Surrogate-model predictions

At the ML-DFT-HSE06 level, nitrogen on the oxygen site adjacent to an interstitial chromium atom in monoclinic hafnia shows a pair binding energy (N(O)⁴⁺ + Cr(i)³⁺ ⇌ (N(O)-Cr(i))⁷⁺, energy cost of separating the pair) of -1.8 eV.